ML estimates for known or invented materials (not calculations).

We ran ML-r²SCAN+rVV10 on rhombohedral ScBr3 in R-3, No. 148 (remark: without LO-TO splitting) and found that its ω_max(Γ) is 298 cm⁻¹. When Rb4AlB3I12 in I4mm is calculated with ML-r²SCAN+rVV10 (remark: without LO-TO splitting), the ω_max(Γ) is 662 cm⁻¹. When trigonal Sm6Ge3Se14 in P3, No. 143 is calculated with ML-r²SCAN+rVV10 (remark: without LO-TO splitting), the ω_max(Γ) is 305 cm⁻¹. We ran ML-r²SCAN+U on Y2Ti4O11 in R-3c (remark: without LO-TO splitting) and found that its ω_max(Γ) is 796 cm⁻¹.